# Properties predicted by machine learning (not calculations)

| crystal | functional | remark | ⟨CN⟩ |
|---|---|---|---|
| non-crystalline Si-B (30 at.% B, balance Si, ρ = 2.450 g/cm³) | ML-r2SCAN+rVV10 | a learned potential made the glass; the potential biases the coordination | 4.4 |
| non-crystalline O<sub>0.92</sub>H<sub>0.08</sub> (ρ = 2.854 g/cm³) | ML-r2SCAN+rVV10 | a learned potential made the glass; the potential biases the coordination | 3.9 |